Surrogate-model predictions

Compound; Space group; Case; Theory; Remark; Result
alpha-Al2O3; R-3c; nearest-neighbour configuration of F occupying one O site and interstitial Cr; ML-estimated HSE06; -; binding energy (positive if they attract) (F_O(+1) + Cr_i(+3) → F_O–Cr_i(+4)) -1.12 eV
monoclinic ZrO2; -; P at an O site next to interstitial H; ML-estimated HSE06; shallow levels aren't counted; 0/-2 level, VBM-referenced 4.44 eV
4H-SiC; P63mc; aluminum replacing a silicon atom next to a manganese interstitial; ML-HSE06; -; binding energy evaluated at mid-gap 0.99 eV
monoclinic HfO2; -; Cr_i-O_i pair; surrogate HSE06; -; binding energy (positive if they attract) (Cr_i(-1) + O_i(-2) → Cr_i–O_i(-3)) -0.03 eV
zinc-blende GaAs; -; interstitial Cl next to interstitial Cl; ML-HSE06; shallow levels aren't counted; 0/-2 level, VBM-referenced 1.18 eV